Estimates from a network trained on simulations for possibly hypothetical materials

Q: What does ML-DFT-r2SCAN give for silicon aluminum oxynitride glass (Al/(Si+Al) = 0.1, N/(N+O) = 0.29) (remark: a learned potential made the glass)?
A: The static dielectric constant is 5.42.

Task: estimate the ML-DFT-r2SCAN result for Se₀.₄₁Ag₀.₂₇Ge₀.₁₇Ga₀.₁₅ glass (remark: a learned potential made the glass).
Answer: static dielectric constant 20.9

Task: estimate the ML-DFT-r2SCAN result for zinc silicon oxynitride glass (Si/(Zn+Si) = 0.13, N/(N+O) = 0.2) (remark: a learned potential made the glass).
Answer: static dielectric constant 11.9

Q: What does ML-DFT-r2SCAN give for Si₀.₆₂Mo₀.₁₆O₀.₁₆B₀.₀₆ glass (2.493 g/cc) (remark: a learned potential made the glass)?
A: The static dielectric constant is 17.4.

Q: What does ML-DFT-r2SCAN give for zinc silicon oxynitride glass (Si/(Zn+Si) = 0.3, N/(N+O) = 0.5) (remark: a learned potential made the glass)?
A: The static dielectric constant is 11.5.

Q: What does ML-DFT-r2SCAN give for amorphous Sn22S22Te53Se3 (remark: a learned potential made the glass)?
A: The static dielectric constant is 27.8.

Q: What does ML-DFT-r2SCAN give for Mg₀.₅Hf₀.₃₅Pb₀.₁₅O₁.₃₅ glass (remark: a learned potential made the glass)?
A: The static dielectric constant is 16.6.

Task: estimate the ML-DFT-r2SCAN result for Sr₀.₅₃Ti₀.₄₇O₁.₄₇ glass (remark: a learned potential made the glass).
Answer: static dielectric constant 15.5

Q: What does ML-DFT-r2SCAN give for In₀.₄₉Se₀.₄S₀.₁₁ glass (remark: a learned potential made the glass)?
A: The static dielectric constant is 19.9.

Task: estimate the ML-DFT-r2SCAN result for Sr₀.₅₄Mg₀.₃Al₀.₁₆O₁.₀₈ glass (remark: a learned potential made the glass).
Answer: static dielectric constant 12.1

Task: estimate the ML-DFT-r2SCAN result for In₀.₅₆W₀.₂₂Ti₀.₂₂O₁.₉₄ glass (remark: a learned potential made the glass).
Answer: static dielectric constant 17.9

Q: What does ML-DFT-r2SCAN give for aluminum lanthanum hafnium oxynitride glass (La/(Al+La+Hf) = 0.33, Hf/(Al+La+Hf) = 0.3, N/(N+O) = 0.39) (remark: a learned potential made the glass)?
A: The static dielectric constant is 19.4.